At the ML-r2SCAN with HSE06 band edges level, a ZrCr₂/O-terminated diamond(001) Schottky contact (remark: this method failed a lab check) shows an electron barrier of 3.18 eV.
According to ML-HSE, the I_Se defect in MgSe (F4̄3m, cubic) (remark: further charges may be stable) has a transition level above valence band (0/-1) of 3.77 eV.
At the ML-HSE06+SOC level, InₓGa₁₋ₓAs (x = 0.5)/In₀.₂₅Ga₀.₇₅As₀.₆₂₅Sb₀.₃₇₅ on a (001) GaSb substrate (remark: this method failed a lab check) shows a hole barrier from the first layer into the second of -0.23 eV.
According to ML-HSE, Te₃Rh₄N₉O₄F₈ (P6₃/mmc, hexagonal) has a predicted band gap of 0.00 eV.
At the ML-r²SCAN level, a-(Al₂O₃)₀.₃₀₅(SiO₂)₀.₅₈₂(Y₂O₃)₀.₁₁₃ (remark: a learned potential made the glass) shows a formation energy of -3.14 eV/atom.
According to ML-r2SCAN+U, BaCo₂GeO₆ (C2/m, monoclinic) has a shear modulus of 53 GPa.
According to ML-r2SCAN with HSE06 band edges, CrP2 on c-BN(001) (remark: this method failed a lab check) has an electron barrier of 3.14 eV.
At the ML-r2SCAN+rVV10 level, Ca₈SnBi₅ (I4̄, tetragonal) shows a shear modulus of 20.8 GPa.